BaPdTeO6 (space group P312), for T = 300 K | ML-DFT (r2SCAN) | anharmonic phonon linewidth as a percentage of phonon frequency (weighted by heat capacity): 0.83
MgAl(SO4)(OH) (space group P2_1/c), for T = 300 K | ML-r2SCAN+U | anharmonic phonon linewidth as a percentage of phonon frequency (weighted by heat capacity): 1.93
montebrasite (LiAl(PO4)(OH)), for T = 300 K | ML-DFT (r2SCAN) | anharmonic phonon linewidth as a percentage of phonon frequency (weighted by heat capacity): 1.92
Mg14Cd7Ga2S24 (space group I422), for T = 300 K | ML-r2SCAN+rVV10 | anharmonic phonon linewidth as a percentage of phonon frequency (weighted by heat capacity): 2.11
Y7FeO12 (space group C2/c), at 300 K | ML-DFT (r2SCAN) | anharmonic phonon linewidth as a percentage of phonon frequency (weighted by heat capacity): 1.69
CoAlO3 (space group P-1), at 300 K | ML-r2SCAN+U | anharmonic phonon linewidth as a percentage of phonon frequency (weighted by heat capacity): 0.72
Fe3NiSn4Bi8O24 (space group C2), for T = 300 K | ML-r2SCAN+U | anharmonic phonon linewidth as a percentage of phonon frequency (weighted by heat capacity): 5.40
Na2TiOSe2 (space group P2_1/c), for T = 300 K | ML-DFT (r2SCAN) | anharmonic phonon linewidth as a percentage of phonon frequency (weighted by heat capacity): 3.34
Sn3W(NbO4)6 (space group R3), for T = 300 K | ML-DFT (r2SCAN) | anharmonic phonon linewidth as a percentage of phonon frequency (weighted by heat capacity): 3.16
Ba2Bi2O7 (space group Imma), for T = 300 K | ML-DFT (r2SCAN) | anharmonic phonon linewidth as a percentage of phonon frequency (weighted by heat capacity): 3.76
SbON (space group I41md), at 300 K | ML-DFT (r2SCAN) | anharmonic phonon linewidth as a percentage of phonon frequency (weighted by heat capacity): 1.31
MnGa2Te3Se (space group P1), for T = 300 K | ML-r2SCAN+rVV10 | anharmonic phonon linewidth as a percentage of phonon frequency (weighted by heat capacity): 0.95
Cs2Ag2RuF12 (space group P4_2/mnm), for T = 300 K | ML-DFT (r2SCAN) | anharmonic phonon linewidth as a percentage of phonon frequency (weighted by heat capacity): 7.29
AgCd2AlTe4 (space group I-42m), for T = 300 K | ML-r2SCAN+rVV10 | anharmonic phonon linewidth as a percentage of phonon frequency (weighted by heat capacity): 2.65
HgMgS2 (space group P-4m2), at 300 K | ML-DFT (r2SCAN) | anharmonic phonon linewidth as a percentage of phonon frequency (weighted by heat capacity): 3.77
Sr2CaBe3O12 (space group P-3), for T = 300 K | ML-DFT (r2SCAN) | anharmonic phonon linewidth as a percentage of phonon frequency (weighted by heat capacity): 3.79